Formula, Symmetry, Theory, Birefringence at 589 nm
Rb3KTl2F6, P-3m1, ML-r2SCAN shifted to the HSE06 gap, 0.009
Rb2MgS2, Ibam, ML-r2SCAN+rVV10 shifted to the HSE06 gap, 0.03
Nd6 O7 Se2, No. 10, ML-r2SCAN shifted to the HSE06 gap, 0.09
Co1 O4 P1, No. 7, ML-r2SCAN+U shifted to the HSE06 gap, 0.08
C3 Se1 Y2, No. 12, ML-r2SCAN shifted to the HSE06 gap, 0.8
K4 O19 S4 V2, No. 2, ML-r2SCAN shifted to the HSE06 gap, 0.09
B4 Er2 Ni1 O10, No. 14, ML-r2SCAN shifted to the HSE06 gap, 0.03
Ag1 F4 Sn1, No. 65, ML-r2SCAN+U shifted to the HSE06 gap, 0.17